- cubic Laves phase YNi2(110) grown on trigonal SiO2(10-11), coincidence cell 2: ML-r2SCAN+rVV10 (remark: this method failed a lab check) work of separation 3.15 J m-2
- P-3m1 PdTe2(0001) on F-43m BAs(111)A, fit 3: ML-r2SCAN+rVV10 (remark: this method failed a lab check) work of separation 1.26 J m-2
- Fm-3m NaBr(100) on I-42m Ag2ZnSnS4(001): ML-r2SCAN+rVV10 (remark: this method failed a lab check) work of separation 0.40 J m-2
- hexagonal WS2(0001) grown on cubic YMg(100): ML-r2SCAN+rVV10 (remark: this method failed a lab check) work of separation 1.52 J m-2